Rough figures, taken from calculations and perturbed at random

Task: estimate the approximate HSE06 hybrid DFT result for O_C–As_Si in 4H-SiC (space group No. 186).
Answer: binding energy (positive if they attract) (between neutral defects) 2.32 eV

Q: What does approximate HSE06 hybrid DFT give for Hf on Al's site next to Y on Al's site in alpha-Al2O3 (space group R-3c) (remark: some electrons of Hf_Al–Y_Al(-2) may be the host's own; some electrons of Hf_Al(-2) may be the host's own)?
A: The binding energy (positive if they attract) (Hf_Al(-2) + Y_Al(0) → Hf_Al–Y_Al(-2)) is 1.33 eV.